A fitted model's guesses for materials that may not exist (not first-principles results).

crystal & symmetry & method & lowest plasma frequency [eV] \\
\hline
Sc3FeSi3Sn2 & P4/nmm & ML-DFT-r2SCAN & 2.05 \\